Machine-learning estimates, not calculations

Crystal, Symmetry, System, Method, Result
SnO2, P42/mnm, "Co on interstitial sites, q = +1, rutile", ML-estimated r2SCAN, energy barrier for diffusion (excluding formation) 0.51 eV
Si2N2O, Cmc21, "interstitial Ti atom in the +1 charge state, orthorhombic", estimated HSE06, diffusion barrier 0.73 eV
GaN, -, "Ru atom at an interstitial site with charge 0, wurtzite", ML-estimated r2SCAN, kinetic barrier to long-range diffusion 1.49 eV
θ-Al2O3, -, "As interstitial, q = +5", ML-estimated r2SCAN, activation energy for migration 2.18 eV
zinc-blende ZnS, -, Al interstitial carrying total charge +1, ML-estimated r2SCAN, hopping barrier for long-range diffusion 1.05 eV
NiSi, Pnma, "F migration by the vacancy mechanism, orthorhombic, on Ni's site, paired with a vacancy of Ni", surrogate r2SCAN, migration barrier 2 eV
BAs, F-43m, "Li migration by the vacancy mechanism, zinc-blende, on B's site, paired with a vacancy of B, charge -3", surrogate r2SCAN, energy barrier for diffusion (excluding formation) 3.44 eV
SiC, F-43m, "interstitially diffusing As, q = -1, 3C", ML-predicted r2SCAN, activation energy for migration 1.82 eV
HfZrO4, -, "diffusing Bi interstitials with charge +1, ordered ferroelectric", ML-HSE06, migration barrier 1.36 eV
ZrO2, P42/nmc, "-5 state of the Al_Zr-V_Zr pair, tetragonal", estimated HSE06, migration barrier 2.89 eV
TiO2, -, "F_O-V_O pair in the +1 charge state, anatase", ML-r2SCAN, activation energy for migration 2.34 eV
WSe2, P63/mmc, "vanadium migration by the interstitial mechanism, bulk 2H, charge +3", surrogate DFT (r2SCAN), migration barrier 1.34 eV